A machine-learned model estimated all of the following values to approximate the stated functional; they are not calculations or measurements. Some random noise has been added.

What does ML-estimated HSE06 give for the pairing energy for neutral defects (positive = bound) of the chlorine–chlorine complex (ClO–ClO) in tetragonal strontium titanate (I4/mcm, No. 140)? about 0.0 eV.
Question: For Sn on Ge's site next to interstitial Co in zinc-blende SiGe (F-43m, an ordered alloy), what is the binding energy (positive if they attract) (between neutral defects) in ML-estimated HSE06? Answer: 0.3 eV.
Based on ML-estimated r2SCAN, the interfacial dopant segregation energy for Sb on a host lattice site at the interface between NiAl and Si (110) (remark: an idealized interface) is estimated at -0.8 eV.
For the Ru_i–Al_Si pair in 4H-SiC, we find the ML-estimated HSE06 E_bind (neutral defects, positive means attraction) to be 3.6 eV.
Note on an interface between Y$_3$Au$_2$ and Si (001) containing N occupying one Si site (remark: an idealized interface): segregation energy per atom (most stable interface position minus a position inside the semiconductor) with ML-estimated r2SCAN is -3.5 eV.
This section concerns the defect in silicon-I made by adding an interstitial O atom to a vacancy decorated with one N on adjacent substitutional sites, whose trapping energy (energy released when the neutral cluster binds one more neutral interstitial) in ML-estimated HSE06 is about 2.5 eV.
The ML-estimated r2SCAN functional places the separation energy per unit area (after relaxation, impurity kept on the side that minimizes the energy) for Cr (110) in contact with HfO$_2$ (101) (tetragonal zirconia type) across an interface containing S at 1/3 monolayer coverage (remark: not checked against measurements) at 0.2 J/m².
The entry for the Al_i defect in the interfacial region of Au/Si (111) (remark: an idealized interface) records the ML-estimated r2SCAN interface segregation energy (lowest-energy interface site minus semiconductor bulk site) as -3.13 eV.
With the ML-estimated HSE06 functional, the binding energy (neutral pair from neutral constituents, energy released on pairing) for a substitutional Ge impurity complexed with a substitutional Ti impurity in diamond cubic Si works out to 0.6 eV.
Q: What is the ML-estimated HSE06 binding energy of the complex for neutral pair from neutral constituents (energy released on pairing) for Coᵢ–W_Ge in diamond-cubic germanium (Fd3̄m)? A: about 2.0 eV.
Density functional theory with ML-estimated r2SCAN+rVV10 puts the relaxed separation energy per unit area for Pd (001) on Si$_3$N$_4$ (0001) (β-silicon nitride type) with an amount of B equivalent to 0.90 ML between them (remark: this method failed its lab check) at about 2.78 J/m².
The predicted work of separation (relaxed, with the impurity staying on whichever surface gives the lower energy) for the Na (110)/bixbyite-type Sc$_2$O$_3$ (110) stack with 12.5 H atoms per square nanometre between the layers (remark: this method failed a lab check: a work of adhesion's change between two substrates), using ML-estimated r2SCAN+rVV10, is about 0.70 J/m².
The value we adopt for the ML-estimated r2SCAN segregation energy (negative when the best interface site is more stable than a site inside the semiconductor) of the ScNiSi (relaxed from COD 1523283)/Si (111) heterointerface hosting the Mn interstitial (remark: an idealized interface) is -1.0 eV.
For the interfacial work of separation of the Ru (0001)/spinel-type MgGa$_2$O$_4$ (001) junction incorporating an amount of C equivalent to 0.19 ML (remark: this method failed a lab check: a work of adhesion's change between two substrates), ML-estimated r2SCAN+rVV10 yields 1.1 J/m².
Result for the complex formed by substitutional gallium on the germanium site and zinc at an interstitial site (Ga(Ge)–Zn(i)) in zinc-blende Si0.5Ge0.5 (compositionally ordered alloy), ML-estimated HSE06 level, binding energy (positive if they attract) (between neutral defects): about 1.23 eV.
When a chromium interstitial defect next to substitutional arsenic in silicon-I is treated with ML-estimated HSE06, the E_bind (energy released on pairing) for neutral defects is 0.4 eV.
For the relaxed film-substrate work of separation for zircon-type ZrSiO$_4$ (101) coated with Sn (100), with 13.6 atoms/nm² of Zr at the boundary (remark: not checked against measurements), the ML-estimated r2SCAN value is 1.9 J/m².
Property: bulk-to-interface segregation energy; system: one Hf atom in an interstitial position at the junction of Y$_2$O$_3$ and SiGe (001) (remark: an idealized interface; a learned potential made the glass); ML-estimated r2SCAN value: -2.4 eV.
